Q: What does ML-r2SCAN+U+rVV10 and HSE06 give for CrFO in Cmcm, #63?
A: The ε_s is 6.19.

Task: estimate the ML-r2SCAN+U result for RbMoCl6 in Cm (remark: without LO-TO splitting).
Answer: maximum zone-center phonon frequency (no LO-TO splitting) 381 cm^-1

Task: estimate the ML-r2SCAN meta-GGA result for InAs (110) covered by TaB2.
Answer: interface energy 1.37 J/m^2

Task: estimate the ML-r2SCAN meta-GGA result for Sc11Se14 in Cm, #8.
Answer: estimated bandgap energy 0.00 eV

Task: estimate the ML-r2SCAN+rVV10 result for a (0001)-oriented Bi4In2Se9 surface in P-3c1, #165 (from the bulk band edges).
Answer: ionisation energy 4.78 eV

Q: What does ML-r2SCAN+rVV10 with HSE06 band edges give for cubic BaO (100) with a cubic YP (100) overlayer (remark: this method failed a lab check)?
A: The n-type barrier height is 0.49 eV.

Q: What does ML-r2SCAN meta-GGA give for a neutral Ag vacancy (V_Ag) in Ag3AsSe4 in Pmn2_1, #31 (Ag-rich conditions)?
A: The E_f is 0.52 eV.

Task: estimate the ML-r2SCAN meta-GGA result for BaInLa3O13Si3 in P6_3, #173.
Answer: G-modulus 53 GPa

Task: estimate the ML-r2SCAN meta-GGA result for OsS7Sb3 in Cmcm, #63.
Answer: free-carrier plasma frequency 1.62 eV

Task: estimate the ML-r2SCAN+U+rVV10 result for CrH9I3N3 in P-1, #2.
Answer: effective mass (holes) 2.67 m0

Task: estimate the ML-r2SCAN+rVV10 result for Br16Ca3Pb2Pu in P3, #143.
Answer: CBM effective mass 19.8 m0

Q: What does ML-r2SCAN meta-GGA give for Fe2PtSi in F-43m, #216?
A: The free-carrier plasma frequency is 5.77 eV.

Task: estimate the ML-r2SCAN meta-GGA result for AgBa2Zn2 in C2/m, #12.
Answer: formation energy from the elements -0.20 eV/atom

Q: What does ML-r2SCAN meta-GGA give for Pt3La on top of amorphous SiO2 (remark: a learned potential made the glass; this method failed a lab check)?
A: The WF_eff is 3.74 eV.

Task: estimate the ML-HSE06 on a learned potential's paths result for migration of the Sc interstitial in Sb3ScSe6 in R-3m, #166 (ion charge: 3, path: the easiest).
Answer: migration energy barrier 1.12 eV

Task: estimate the ML-r2SCAN+rVV10 result for a-Si59O15H26 (ρ = 2.380 g/cm³) (remark: a learned potential made the glass).
Answer: Young's modulus 99 GPa

Q: What does ML-HSE06 hybrid DFT give for a B antisite on the N site (B_N) in B5HMg8N10 in Imma, #74 (remark: further charges may be stable)?
A: The E(0/-) - E_VBM is 2.85 eV.

Q: What does ML-r2SCAN meta-GGA give for O5Ta2Te in P6_3/mmc, #194?
A: The formation energy from the elements is -2.33 eV/atom.

Task: estimate the ML-r2SCAN with hybrid band edges result for an amorphous Si0.6In0.4O1.8 gate dielectric on 1L WSe2 (remark: a learned potential made the glass; this method failed a lab check).
Answer: conduction band discontinuity (barrier for electrons) -0.18 eV

Task: estimate the ML-HSEsol result for HgMgP4Sn2 in Pc, #7 (remark: without LO-TO splitting).
Answer: maximum zone-center phonon frequency (no LO-TO splitting) 380 cm^-1

Q: What does ML-r2SCAN+rVV10 give for SnSbBS4 in P21?
A: The effective mass (holes) is 1.19 m0.

Task: estimate the ML-r2SCAN meta-GGA result for Ag2MgTe4 in C2/m, #12.
Answer: G-modulus 13.9 GPa

Q: What does ML-r2SCAN meta-GGA give for AlMg on amorphous HfO2 (remark: a learned potential made the glass)?
A: The unrelaxed work of separation is 1.97 J/m^2.

Q: What does ML-r2SCAN meta-GGA give for ZnTe (110) covered by Ni4B3?
A: The interface energy is 1.38 J/m^2.